# Approximate values from a learned model for real and hypothetical materials

ML-r2SCAN+rVV10 with HSE06 band edges run on cubic CdTe(110) with a cubic TiN(100) overlayer (remark: this method failed a lab check) finished: Ec − EF at the interface = 0.19 eV
ML-r2SCAN meta-GGA run on Ti6C5Sb [#194] finished: Drude plasma energy ħΩ_p = 3.34 eV
an ML model of the study of adsorption in HSE06+D4 (starting from r2SCAN's structures) run on (1 0 -1) Bi5Ir2O12 surface [#12] finished: E_ads of OH (HSE06+D4) = 1.03 eV
ML-r2SCAN meta-GGA run on Mg3Mn2Ga18 [#227], V_{Ga}^{×}, μ_Ga at the Ga-rich limit finished: ΔEf = 0.11 eV
ML-r2SCAN+rVV10 run on two-layer HfNBr slab (remark: this method failed a lab check) finished: separation energy per unit area = 0.254 J m⁻²
ML-r2SCAN meta-GGA run on NbGa [Pbcm], (100) surface finished: work function φ = 4.30 eV
ML-r2SCAN+rVV10 with HSE06 band edges run on monoclinic SrBi2O4(100) with a hexagonal Mg(10-10) overlayer (remark: this method failed a lab check) finished: Ec − EF at the interface = 0.45 eV
ML-r2SCAN+rVV10 with HSE06 band edges run on Bi(HSeO3)(SeO3) [#9], Zr_{Bi}, at the chemical potential limit most favorable to the defect (remark: further charges may be stable) finished: defect formation energy E^f for a mid-gap Fermi level = 1.48 eV
ML-BEEF-vdW, on RPBE's structures run on LiSc2Mg8 [I4/mmm], (001) surface finished: O adsorption energy (BEEF-vdW) = -2.25 eV
ML-r2SCAN+U run on Nd2Nb3GaCu2Au2O14 [#21], calculated at 300 K finished: monoisotopic lattice thermal conductivity = 1.93 W/(m K)
ML-r2SCAN+rVV10 run on H33C27N8 [#146] finished: valence-band hole effective mass = 15.4 m₀
an ML model of a dielectric-dependent hybrid + spin-orbit coupling run on LaLu0.25Al0.75O3/BiAlO3 heterojunction, coherently strained to (001)-oriented BaHf0.25Ti0.75O3 (remark: this method failed a lab check) finished: ΔEv (LaAl0.75Lu0.25O3 relative to BiAlO3) = -0.34 eV